Values estimated by a neural network (not simulated directly):

Pt2Cr3N2 [I4/mmm]; ML-r2SCAN; CIE L* 79.1
Al2Sr6Ba2Sb5 [R3m]; ML-r2SCAN; CIE L* 65.3
Y6BiAs2S3 [C2/m]; ML-r2SCAN; CIE L* 55.6
Ir6WTi [P-6m2]; ML-r2SCAN; CIE L* 81.6
K5La18Nd12Te10Se15 [C2/m]; ML-r2SCAN+rVV10; CIE L* 59.0
EuLaN2 [R-3m]; ML-r2SCAN; CIE L* 55.1
Zn8Au3La3 [C2/m]; ML-r2SCAN; CIE L* 82.9
Au3CuSr3Ge2 [P-62m]; ML-r2SCAN; CIE L* 76.8
Y3NiIn4 [P4/mmm]; ML-r2SCAN; CIE L* 78.0
Ga2PtCoCa [P4/nmm]; ML-r2SCAN; CIE L* 83.5
Ba4Hf4Ag3GeIr4 [Cm]; ML-r2SCAN; CIE L* 71.3
AlPd5Y6 [Immm]; ML-r2SCAN; CIE L* 71.9
PtY4S7 [C2/m]; ML-r2SCAN; CIE L* 53.4
SnMnRu2Ca [I4mm]; ML-r2SCAN; CIE L* 76.4
GaSr3Ir2Ca2 [Cm]; ML-r2SCAN; CIE L* 73.5
Ni2MnPo2 [C2/m]; ML-r2SCAN; CIE L* 75.4
LaPtZr2 [P21/m]; ML-r2SCAN; CIE L* 79.7
Ag5Zn2Ca4 [P2/m]; ML-r2SCAN; CIE L* 87.1
Be2Pr2Br [P63/mmc]; ML-r2SCAN+rVV10; CIE L* 70.2
LaFe6Mn4 [P-6m2]; ML-r2SCAN; CIE L* 79.2
CuMn2Sb3 [P-4m2]; ML-r2SCAN; CIE L* 81.4
LaAu3Zn8 [Pm-3m]; ML-r2SCAN; CIE L* 85.6
InZrAs [I4/mmm]; ML-r2SCAN; CIE L* 76.7
PtK3As2 [C2/c]; ML-r2SCAN+rVV10; CIE L* 60.4
W5IrTa2 [R32]; ML-r2SCAN; CIE L* 81.3
Tc2Cr4Lu3 [P-3m1]; ML-r2SCAN; CIE L* 79.7
LaNb6Ge6 [P6/mmm]; ML-r2SCAN; CIE L* 75.7
Ag6NiIn4Zn3Sr7 [P-3m1]; ML-r2SCAN; CIE L* 83.4
PbTi2Pt2 [I4/mmm]; ML-r2SCAN; CIE L* 78.8
Sc14SiTe [P4/mmm]; ML-r2SCAN; CIE L* 75.6
Zn4CaP2 [P42/mnm]; ML-r2SCAN; CIE L* 74.2
TiSc4LaB4C3 [P2/m]; ML-r2SCAN; CIE L* 70.9